Nb3HfC [C2/m] / ML-r2SCAN meta-GGA / spectral width of the indefinite-permittivity range 0.000 eV
CoTiSbO6 [P42nm] / ML-r2SCAN+U / vibrational free energy F_vib at T = 200 K 66.1 meV/atom
Zr4Ba3Sn8 [C2/m] / ML-r2SCAN meta-GGA / root-mean-square Fermi velocity 3.08 ×10⁵ m/s
Hf3TiAu2 [Cm] / ML-r2SCAN meta-GGA / visible light transmittance of a 10 nm film 20.8 %
Y2IrAgC [P4/mmm] / ML-r2SCAN meta-GGA / spectral width of the indefinite-permittivity range 0.000 eV
PdAu2Sn2As2 [C2/m] / ML-r2SCAN meta-GGA / reflectance at 650 nm 63.3 %
SrCuZn3 [P4/nmm] / ML-r2SCAN meta-GGA / absorptive part of the interband relative permittivity at 1.25 eV 28.3
CsSr3CdH7 [Pc] / ML-r2SCAN+rVV10 / hole DOS mass mdh 2.76 m_0